Q: What does ML-r2SCAN+rVV10 give for glassy Sn$_{0.04}$Ge$_{0.19}$Se$_{0.77}$ (remark: a learned potential made the glass)?
A: The density is 4.26 g/cm^3.

Q: What does ML-r2SCAN+rVV10 give for glassy Ge$_{0.2}$Te$_{0.51}$Se$_{0.29}$ (remark: a learned potential made the glass)?
A: The density is 5.01 g/cm^3.

Task: estimate the ML-r2SCAN+rVV10 result for glassy Nb$_{0.43}$Ti$_{0.23}$Zr$_{0.18}$Al$_{0.16}$O$_{2.135}$ (remark: a learned potential made the glass).
Answer: density 4.42 g/cm^3

Task: estimate the ML-r2SCAN+rVV10 result for glassy Ge$_{0.12}$Sb$_{0.33}$Te$_{0.26}$Se$_{0.29}$ (remark: a learned potential made the glass).
Answer: density 5.43 g/cm^3